Estimated by a model fitted to DFT

Task: estimate the surrogate r2SCAN+rVV10 result for Ag(100) (Fm3̄m)/ZrMo₂(111) (Fd3̄m).
Answer: work of separation 3 J/m²